These notes report only estimates from a machine-learned model of what the named methods would give, not calculations or measurements. Some random noise has been added.

Density functional theory with ML-estimated r2SCAN+rVV10 puts the relaxed work of separation (cost per unit area of detaching the film, with the impurity on the more favourable face) for Sc(0001)/ζ-Fe2N-type W2C(111) with O at 1.14 monolayer coverage between film and substrate (remark: this method has passed no lab check, and failed one on pairs that react) at 2.23 J/m2.
According to ML-estimated HSE06, the pair dissociation energy (energy needed to split the neutral pair into isolated neutral defects) for the 1NN complex of interstitial O with Fe at a site normally held by Si in Si (Fd-3m) equals 0.8 eV.
At the ML-estimated r2SCAN level, the separation energy per unit area (after relaxation, impurity kept on the side that minimizes the energy) for an interface holding an amount of Ti equivalent to 0.45 ML between Os(0001) and MoN(10-10) (δ-MoN structure) (remark: not checked against measurements) is 2.5 J/m².
Applied to an interface between Ta2B and Si(110) containing substitutional C on the Si site (remark: an idealized interface), ML-estimated r2SCAN gives the segregation energy per atom (most stable interface position minus a position inside the semiconductor) as about -0.4 eV.
According to ML-estimated r2SCAN+rVV10, the impurity-modified work of separation for α-cristobalite-type SiO2(111) coated with CuPd(110), with O at a dose of 1.0e15 cm^-2 at the boundary (remark: this method failed a lab check: a work of adhesion's change between two substrates) equals 0.7 J/m².
For an extra S atom between lattice sites at the interface that Si(111) forms with IrGa (remark: an idealized interface), the ML-estimated r2SCAN segregation energy (energy change on moving the dopant from inside the semiconductor to its most stable interface site) is -2.5 eV.
The ML-estimated r2SCAN+rVV10 relaxed separation work (lower of the values for leaving the impurity on the film or on the substrate) for Na(110)/corundum-type Al2O3(0001) with H at an areal density of 4.1 nm^-2 between film and substrate (remark: this method failed a lab check: a work of adhesion's change between two substrates) is about 1.4 J/m2.
If you need the pair binding strength (energy by which the neutral pair lies below its separate neutral constituents) for the Nb_Si substitutional defect adjacent to one Cu atom in an interstitial position in SiGe (F-43m), ML-estimated HSE06 gives 2.09 eV.
Result for the Zn_i defect at the interface that SiGe(001) forms with amorphous HfO1.22N0.52 (remark: an idealized interface; a learned potential made the glass), ML-estimated r2SCAN level, dopant segregation energy (best interface site relative to the semiconductor interior, negative if the interface is preferred): about -1.7 eV.
Note that the ML-estimated HSE06 defect-pair binding energy (all species neutral, positive for attraction) for a single Ag interstitial and the O vacancy side by side in Y2O3 is about 3.2 eV.
The table lists the ML-estimated HSE06 neutral-state binding energy for Se substituting for Si and an interstitial N atom in adjacent positions in the SiGe (F-43m) lattice as 1.0 eV.
Turning to a single P atom replacing Si at the boundary between SiGe(110) and a film of HfSn (remark: an idealized interface), the ML-estimated r2SCAN interfacial segregation energy amounts to -1.6 eV.
For Au(111) in contact with NbN(001) (rock salt structure) across an interface containing H at a dose of 9.4e14 cm^-2 (remark: this method has passed no lab check, and failed one on pairs that react), the ML-estimated r2SCAN+rVV10 work of separation (relaxed, with the impurity staying on whichever surface gives the lower energy) is 1.21 J/m2.
For Sb substituting for Ge at the Ge(001) face beneath a layer of amorphous Ga2O3 (remark: an idealized interface; a learned potential made the glass), ML-estimated r2SCAN gives the dopant segregation energy as -0.54 eV.
Turning to the YSi/Ge(110) interface with Hf at an interstitial site (remark: an idealized interface), the ML-estimated r2SCAN best-site segregation energy (interface minus semiconductor interior) amounts to -2.40 eV.
Note that the ML-estimated HSE06 binding energy (cost of moving the two defects far apart, all species neutral) for a complex of a single Sn atom replacing Ge and the Zr interstitial at nearest-neighbour separation in Ge (Fd-3m) is 0.57 eV.
